monoclinic TiSeS2O10 [Cc], interstitial H atom / ML-r2SCAN with HSE06 band edges (remark: further charges may be stable) / transition level above valence band (+1/0) 2.96 eV
monoclinic MgAg3F6 [P21/c], F on the Ag site / ML-r2SCAN with HSE06 band edges (remark: further charges may be stable) / transition level above valence band (+1/0) 0.66 eV